Estimated by a model fitted to DFT

1. monoclinic HfO2 (space group P21/c), N_i-N_i complex: ML-HSE06 binding energy (positive if they attract) (between neutral defects) 1.87 eV
2. ordered zinc-blende SiGe, interstitial vanadium diffusion, +1 charge state: ML-DFT (r2SCAN) migration barrier 1.11 eV
3. wurtzite GaN, substitutional Fe on the Ga sublattice paired with Nb at a Ga site: ML-HSE06 pair binding energy (Fe_Ga(0) + Nb_Ga(+1) → Fe_Ga–Nb_Ga(+1)) 0.63 eV
4. BeO, 0 state of Ge_Be with a neighbouring V_Be, wurtzite: surrogate HSE06 rate-limiting migration barrier 2.36 eV
5. 4H-SiC, S_Si-Cu_i complex: ML-HSE06 (remark: shallow levels aren't counted) ε(+3/+1) referenced to the valence band edge 1.08 eV
6. alpha-quartz SiO2 (space group P3221), nearest-neighbour pair of Sn substituting for Si and Ga at a site normally held by Si: ML-predicted HSE06 binding energy for all-neutral constituents 0.15 eV
7. monoclinic ZrO2 (space group P21/c), complex of carbon on the zirconium site and lithium at a zirconium site: ML-predicted HSE06 defect-pair binding energy for C_Zr(0) + Li_Zr(-1) → C_Zr–Li_Zr(-1) 1.34 eV
8. NiSi2 (space group Fm-3m), Ga(Si) diffusing via V(Si), fluorite-type: ML-predicted r2SCAN migration enthalpy 1.92 eV